These calculated values have been blurred a little, so none is exact

1. HfO2 (Pca21), Mg_Hf-Sr_Hf complex: approximate HSE06 (remark: the host may rearrange around Mg_Hf–Sr_Hf(0); the host may rearrange around Mg_Hf(0)) neutral binding energy 1.28 eV